The following values are all machine-learning estimates of the named functional's results, rather than calculations or measurements. Some random noise has been added.

Modelling F occupying one O site paired with Sb at a site normally held by Ti at nearest-neighbour distance in rutile TiO2 with ML-predicted HSE06, one finds that the defect binding energy (pair and separate parts all uncharged, positive means bound) is 0.6 eV.
The ML-predicted HSE06 functional places the neutral complex binding energy for the first-neighbour pair formed by the Pd-on-Si substitution and Ag occupying one Ge site in SiGe, ordered as zinc blende (the real alloy is random) at 0.95 eV.
Question: For interstitial Cl at the SiGe(001) face beneath a layer of amorphous HfO1.22N0.52 (remark: an idealized interface; a learned potential made the glass), what is the best-site segregation energy in ML-predicted r2SCAN? Answer: about -0.9 eV.
Our ML-predicted HSE06 estimate of the complex binding energy (sum of the two neutral formation energies minus that of the neutral pair) for an added H atom on top of the layer in the first coordination shell of H at a site normally held by Mo in monolayer MoTe2 is 1.3 eV.
